crystal & symmetry & system & method & remark & result \\
\hline
Al9Sc2PbBiAs5 & P4/mmm & (104) surface & an ML model of the study of adsorption in HSE06 (starting from r2SCAN's structures) & - & HSE06 ΔE$_{ads}$(H) -0.42 eV \\
Mo$_3$Ba on a HfO$_2$ substrate & - & - & ML-r2SCAN & a learned potential made the glass & unrelaxed work of separation 2.20 J m⁻² \\
SrThP$_2$ & R$\bar{3}$m & (0001) surface plane & ML-r2SCAN+rVV10 & - & ionization energy 2.09 eV \\
CdTiSnTe$_4$Br$_2$ & P3m1 & - & ML-r2SCAN+rVV10 & - & modulus of rigidity (G) 11.9 GPa \\
NiPSe & Pbcn & (111) surface plane & ML-r2SCAN+rVV10 & - & surface energy γ 0.65 J m⁻² \\
TiSi2 on diamond(001) & - & - & ML-r2SCAN & - & interface energy 3.53 J m⁻² \\
crystalline Mo$_3$Mg on a ZrO$_2$ substrate, with 4.5 interfacial O atoms per nm² & - & - & ML-r2SCAN & a learned potential made the glass; this method failed a lab check & metal gate effective work function 3.85 eV \\
VPWO8 & P222 & W on O's site & ML-HSE06 & further charges may be stable & ε(1−/0) − E$_v$ 3.16 eV \\
BaSnH$_4$ & P2/c & (001) surface plane & ML-r2SCAN & - & surface energy γ 0.27 J m⁻² \\
melt-quenched amorphous Ga$_{30}$Si$_{19}$Se$_{51}$ (at.%) & - & - & an ML model of a learned potential & - & mass density ρ$_m$ 4.11 g/cm³ \\
Ra$_3$SrGa$_3$Y$_3$O$_{12}$Te & R3 & - & ML-HSE06 & - & estimated E$_g$ 3.41 eV \\
3BS (Pb$_4$O$_2$(SO$_4$)(OH)$_2$) & - & - & ML-r2SCAN+rVV10 & - & CBM effective mass 0.78 mₑ \\
Zn2TeSe & P-4m2 & C on Se's site, in the growth that favours it most & ML-r2SCAN+rVV10 with HSE06 band edges & further charges may be stable & defect formation energy at mid-gap 3.22 eV \\
copper containing dissolved technetium at 900 kelvin & - & - & ML-r2SCAN & - & free energy of solute segregation to grain boundaries -0.29 eV \\
CuNi$_2$CrO$_6$ & P$\bar{1}$ & neutral O vacancy defect, O-rich & ML-r2SCAN+U & - & formation enthalpy 1.74 eV \\
Na$_3$AlAs$_2$ & Pmn2$_1$ & paired As-on-Al and Al-on-As antisites, charge: 0 & ML-r2SCAN & - & close anti-site pair energy 2.39 eV \\
amorphous SiO$_2$/HfO$_2$ stack with an oxide layer whose cations are 50% germanium and 50% zirconium & - & - & ML-r2SCAN & a learned potential made the glass; this method failed a lab check; the HfO2 is largely crystalline & Vth change -0.083 V \\
K$_3$SiF$_7$ & P4/mbm & - & ML-r2SCAN & - & static ε$_r$ 6.54 \\
SrTa$_2$O$_6$(001) deposited on trigonal SiO$_2$(10$\bar{1}$0), fit 2 & - & - & ML-r2SCAN+rVV10 with HSE06 band edges & - & valence band lineup (SrTa$_2$O$_6$ measured from SiO$_2$) 0.83 eV \\
Pb2Sn(LaO3)2 & P21/c & - & ML-HSE06 & - & electronic contribution to the dielectric constant 5.34 \\
Na$_2$CdSiO$_4$ & I$\bar{4}$ & neutral O vacancy defect, O-rich & ML-r2SCAN & - & formation enthalpy 4.86 eV \\
Ir$_3$PdGa$_4$ & Fmm2 & - & ML-r2SCAN, quasi-harmonic to first order & - & r2SCAN-calculated average linear thermal expansivity at T = 300 K 9.9 ppm/°C \\
HfY on a HfSiO$_4$ substrate, with 4.5 interfacial O atoms per nm² & - & - & ML-r2SCAN & a learned potential made the glass & unrelaxed work of separation 2.69 J m⁻² \\
Pd(100)/MgF$_2$(100), fit 2 & - & - & ML-r2SCAN+rVV10 with HSE06 band edges & this method failed a lab check & n-SBH 3.12 eV \\